Learned estimates of DFT results for materials that may not exist (not simulated directly).

When InPSeS3 (P1) is calculated with ML-HSE06, the predicted least direct gap is 3.32 eV.
When Sr₂Th₂Cl₃F₉ (No. 148) is calculated with ML-HSE06, the predicted least direct gap is 7.22 eV.
When Na₃CuAg₃F₈ (No. 162) is calculated with ML-HSE06, the predicted least direct gap is 3.51 eV.
When C6H5PO2S3 (P21/c) is calculated with ML-r2SCAN+rVV10, the predicted least direct gap is 2.93 eV.
We ran ML-GW (G0W0@r2SCAN) on K₂VTe₃ (No. 2) and found that its predicted least direct gap is 1.51 eV.
We ran ML-HSE06 on ordered FrCs₁.₅K₀.₅Rb₃Sb₂ (No. 2) and found that its predicted least direct gap is 0.97 eV.
We ran ML-r2SCAN on CsRbZnSn (No. 38) and found that its predicted least direct gap is 0.69 eV.
We ran ML-HSE06 on double perovskite Nd₂MgTiO₆ (remark: 4f levels left out) and found that its predicted least direct gap is 5.06 eV.
When C₁₆H₁₆N₂O₄Se (No. 4) is calculated with ML-r2SCAN+rVV10, the predicted least direct gap is 2.86 eV.
We ran ML-HSE06 on BiZnReTe₆ (No. 18) and found that its predicted least direct gap is 0.90 eV.
We ran ML-r2SCAN on TiNb2O7 (C2/c) and found that its predicted least direct gap is 2.88 eV.
When Cu₂BeSnTeSe₃ (No. 8) is calculated with ML-HSE06, the predicted least direct gap is 0.68 eV.
We ran ML-HSE06 on CsK₂Ca₂Cl₇ (No. 139) and found that its predicted least direct gap is 6.57 eV.
We ran ML-r2SCAN+rVV10 on N₇H₄OCl₂ (No. 4) and found that its predicted least direct gap is 2.09 eV.
When Ag2CdSiSe2O2 (Fmm2) is calculated with ML-HSE06, the predicted least direct gap is 1.39 eV.
When C6H7ClN4O2 (P-1) is calculated with ML-r2SCAN, the predicted least direct gap is 3.09 eV.
When RbPbNb₃TeSe₁₂ (No. 160) is calculated with ML-r2SCAN, the predicted least direct gap is 0.92 eV.
When K₂CaCl₄ (No. 139) is calculated with ML-r2SCAN+rVV10, the predicted least direct gap is 5.72 eV.
When ordered PbTe₀.₇₅Se₀.₂₅ (No. 65) is calculated with ML-r2SCAN+rVV10, the predicted least direct gap is 0.48 eV.
We ran ML-r2SCAN on BaCa2F6 (P4/nmm) and found that its predicted least direct gap is 7.33 eV.
We ran ML-HSE06 on LuKW2O8 (P-1) and found that its predicted least direct gap is 5.12 eV.
We ran ML-r2SCAN on Mg₂GeO₅ (No. 129) and found that its predicted least direct gap is 3.30 eV.
When Mg₄Zn₇S₁₁ (No. 9) is calculated with ML-HSE06, the predicted least direct gap is 3.70 eV.
When TaErSbCl₁₃ (No. 36) is calculated with ML-r2SCAN+rVV10 (remark: 4f levels left out), the predicted least direct gap is 1.96 eV.
We ran ML-r2SCAN on Fe₃Ag₃Se₄S₂O₁₈ (No. 164) and found that its predicted least direct gap is 1.16 eV.
We ran ML-r2SCAN+D4 on Mg(H₂AsO₂)₂ (No. 15) and found that its predicted least direct gap is 5.06 eV.
We ran ML-HSE06 on C₇H₉CoNSe₇ (No. 2) and found that its predicted least direct gap is 1.59 eV.
When Ti2ZrO6 (P-31m) is calculated with ML-r2SCAN+rVV10, the predicted least direct gap is 3.14 eV.
We ran ML-r2SCAN on K₂Ca₂SnO₆ (No. 12) and found that its predicted least direct gap is 3.23 eV.
When MgMoN₂ (No. 160) is calculated with ML-HSE06, the predicted least direct gap is 2.41 eV.
When NpCl₄F (No. 87) is calculated with ML-r2SCAN+rVV10, the predicted least direct gap is 1.16 eV.
We ran ML-HSE06 on RbScMo2O8 (P2/c) and found that its predicted least direct gap is 4.76 eV.